Estimates, from a fitted model

Columns: ML-estimated elastic constant c12 [GPa]; ML-estimated average volume per atom [Å³]; ML-estimated Debye temperature [K]; ML-estimated formation enthalpy [eV/atom]
CTe is 18, 22.6, 210, 0.67
GdO₆ is 27, 14.42, 260, -1.17
AgRh₃ is 170, 14.42, 380, 0.13
Mo3Sb5.89Te1.11 is 74, 22.5, 280, -0.16
BeV₃Sb₃O₄ is 78, 14.99, 310, -1.58
Nd₂Mn₂O₇ (Fd3̄m) is 120, 11.63, 530, -2.88
Ce₀.₃₆Gd₀.₆₄ is 21, 33.7, 150, -0.08
Sm₂Cu₀.₉₅Mn₀.₀₅O₄ is 140, 12.98, 390, -2.99
Ba5Sr2O7 is 50, 19.90, 310, -2.91
SrBrCl is 19, 28.6, 210, -2.71
KPd₂P₂ is 36, 20.0, 230, -0.53
Na₂Sm₆Cu₃O₁₃ is 90, 13.07, 400, -2.82
NaCdH₃ is 17, 13.15, 280, -0.07
MgTl₃Cl₅ is 13, 28.6, 150, -1.41
Mg₀.₂₁₅Co₀.₇₂₃₉Ca₀.₀₃₈₁O is 120, 9.81, 560, -1.77
nickel mononitride (NiN) is 140, 8.90, 520, 0.13
Ca0.9Y0.1 is 16, 42.6, 220, -0.04
MoF₂ is 37, 13.80, 280, -2.21
KYH₄ is 16, 14.88, 370, -0.50
Fe₂.₉₂₅Ca₀.₀₈₁Mg₀.₀₆₉Al₁.₉Si₂.₈₅Ge₀.₁₅O₁₂ is 110, 9.61, 710, -2.73
Fe0.1Ni3.9 is 150, 10.96, 470, -0.02
Cd₃MgNb₂O₉ is 120, 12.04, 420, -2.35
CeTiMn₁₁ is 35, 14.19, 380, -0.13
Ga₃La is 42, 21.6, 290, -0.59